monoclinic BiVO4 (010)/tetragonal Ga2AsP (100) [zincblende (110)] junction, fit 2 by ML-r2SCAN+rVV10 with HSE06 band edges → valence offset (film less substrate) -2.52 eV